Calculated results with some random noise added

approximate r2SCAN gives titanium migration by the interstitial mechanism in SiC in F-43m (3C, charge +4) an energy barrier for diffusion (excluding formation) (in all three dimensions) of 3.77 eV.
approximate r2SCAN gives B(i), q = +1 in silicon a kinetic barrier to long-range diffusion (in all three dimensions) of 0.89 eV.
approximate r2SCAN gives the Sn_Ga-V_Ga pair with charge -2 in GaP in F-43m (zinc-blende) a migration enthalpy (in all three dimensions) of 1.99 eV.
approximate HSE06 gives C(i), q = +4 in polar orthorhombic HfO2 an energy barrier for diffusion (excluding formation) (along [0 0 1]) of 1.2 eV.